Estimates for ideal, clean interfaces

ML-r2SCAN+rVV10 gives P63/mmc AlTi4N3(0001) on I41/amd BaCu2O2(100) (remark: this method failed a lab check: work of separation) a separation work of 2.24 J/m^2.
ML-r2SCAN+rVV10 gives YSi (010) (Cmcm)/ZrPtGe (101) (Pnma) a separation work of 2.41 J/m^2.
ML-r2SCAN+rVV10 gives Pt2Si (112) (I4/mmm)/RuAl (110) (Pm-3m) a separation work of 3.65 J/m^2.
ML-r2SCAN+rVV10 gives TaS2 (0001) (P6_3/mmc)/ZnSe (110) (F-43m) (remark: this method failed a lab check: work of separation) a separation work of 0.25 J/m^2.